Surrogate-model predictions

Q: What does surrogate r2SCAN+rVV10 give for I41/amd WB(001) on Im-3m V(111)?
A: The work of separation W_sep is 4.87 J m-2.